Surrogate-model predictions

When a film of MoSi2-type TaNi₂ (112) on rock-salt TbAs (100) is calculated with ML-r2SCAN+rVV10, the work of separation is 2.6 J/m².